Surrogate-model predictions

estimated HSE06 predicts that a single Li atom replacing Hf and the Be_Hf substitutional defect side by side in m-HfO2 has a binding energy of the -3 complex of 0.82 eV.
surrogate HSE06 gives Al substituting for Si immediately neighbouring the Sn_Si substitutional defect in zinc-blende SiC (remark: shallow levels aren't counted) a E(0/-1) − E_VBM of 0.29 eV.
ML-estimated r2SCAN gives Si migration by the interstitial mechanism in AlN (P63mc) (wurtzite, charge +2) a rate-limiting migration barrier of 1.27 eV.
ML-HSE06 predicts that a nearest-neighbor pair of interstitial oxygen and a silver atom occupying a carbon site in diamond (remark: shallow levels aren't counted) has a transition level above valence band (0/-1) of 2 eV.
ML-predicted HSE06 predicts that the B_Zr-Fe_Zr complex in monoclinic ZrO2 (remark: shallow levels aren't counted) has a CBM-referenced depth of ε(-2/-3) of 1.8 eV.
estimated HSE06 predicts that the Cl_i-Li_i pair in Si-I (remark: shallow levels aren't counted) has a transition level above valence band (+2/+1) of 0.67 eV.
surrogate HSE06 gives the As_Al-K_i complex in θ-Al2O3 (C2/m) a binding energy (attraction positive) for As_Al(0) + K_i(+1) → As_Al–K_i(+1) of 0.29 eV.
estimated HSE06 predicts that C at a site normally held by O with a single O interstitial as its nearest neighbour in alpha-quartz SiO2 (P3221) (remark: shallow levels aren't counted) has a transition level above valence band (0/-1) of 5.16 eV.